Surrogate-model predictions

estimated HSE06 predicts that a nearest-neighbor pair of a Cr interstitial and substitutional Be on the Si sublattice in 4H-SiC [P63mc] has a binding energy of the +1 complex of 2.72 eV.